Estimates, from a fitted model

Columns: ML-estimated elastic constant C33 [GPa]; ML-estimated bulk modulus K [gigapascals]; ML-estimated shear modulus [GPa]; ML-estimated Debye temperature Θ_D [K]
chromium arsenate | 191, 93, 69, 542
Zn3Ge9B3N17 | 321, 159, 94, 596
Tl3PtSe3 (R3m) | 47.0, 28.4, 9.7, 122
YH5 | 110, 50, 33.3, 498
Co2O3 | 372, 236, 113, 619
SnS3F | 38.6, 20.6, 12.8, 211
W0.2Mo0.8C | 867, 368, 261, 750
Er0.8Sc0.2 | 83, 45.6, 28.1, 196
HoLi2 | 34.4, 21.8, 8.4, 196
P8S9 | 41.6, 10.1, 7.6, 204
Li2Al3F11 | 162, 78, 52, 616
F2 | 11.0, 4.01, 3.52, 157
ZnOsCl6 | 30.9, 13.6, 7.7, 159
PrB2Ir2N | 366, 240, 85, 342
Mn1.8Sn2.2 | 132, 65, 40.9, 281
SmNi2B2C | 264, 184, 77, 465